Co3Ge5Ir2O2RuZn (P-4m2, tetragonal) by ML-DFT (r2SCAN) => average interband contribution to Im(ε) in the 800–2500 nm range 21